Task: estimate the ML-r2SCAN meta-GGA result for orthorhombic BaRaSc4Ti2O12 in Pnma.
Answer: ΔEf -3.59 eV atom⁻¹

Task: estimate the ML-DD-r2SCANH with spin-orbit coupling result for monoclinic GaInSe3 in Cc.
Answer: estimated VBM–CBM gap 2.15 eV

Task: estimate the ML-r2SCAN meta-GGA result for tetragonal La2Ni3As4 in P-4m2.
Answer: estimated VBM–CBM gap 0.00 eV

Task: estimate the ML-r2SCAN with hybrid band edges result for the a-SrHfO3–GaN interface (remark: a learned potential made the glass; this method failed a lab check).
Answer: conduction band discontinuity (SrHfO3 relative to GaN) 1.81 eV